ScMn2IrPt2SnSiS (space group Imm2) / ML-DFT-r2SCAN / modulus of elasticity in shear: 53 GPa
Ta7Si17B4 (31-3) (space group Cm, monoclinic) / ML-DFT-PBEsol / E_surf: 2.16 J m-2
In4GeTe4 (space group Pa-3, cubic), I substitutional on Te / an ML model of the study of a defect (r2SCAN, against HSE06's band edges) (remark: further charges may be stable) / defect formation energy at mid-gap under the most favorable growth conditions: 0.25 eV
ruthenium(0001) in contact with TiO2-terminated strontium titanate (001) / ML-r2SCAN+rVV10 with HSE06 band edges / n-type Schottky barrier height: 0.39 eV
Ba2MgV2WO11 (space group Fm-3m), (100) surface, from the bulk band edges / ML-DFT-r2SCAN / ionization energy: 6.40 eV
monolayer TiS3 on VTe2 / ML-r2SCAN+rVV10 with HSE06 band edges (remark: this method failed a lab check) / n-type Schottky barrier height: 0.36 eV
monolayer MoSe2 on Mg(0001) / ML-r2SCAN+rVV10 with HSE06 band edges (remark: this method failed a lab check) / n-type Schottky barrier height: 0.54 eV
Ni2MnCr3 (space group Cmmm) / ML-DFT-r2SCAN / plasma energy: 3.38 eV
Au2VMo3 (space group Fm-3m) / ML-DFT-r2SCAN / bulk modulus B_0: 216 GPa
monoclinic arsenic telluride (001)/cubic potassium magnesium fluoride (100) / ML-r2SCAN+rVV10 with HSE06 band edges / valence-band offset (As2Te3 minus KMgF3): 4.36 eV
Er2Ag2Sn2Br2O11 (space group C2, monoclinic) / ML-r2SCAN+rVV10 / effective mass of a hole (m*_h): 3.3 m₀
YCuGa3 intermetallic (space group I4mm, tetragonal) / ML-DFT-r2SCAN / bulk modulus B_0: 94 GPa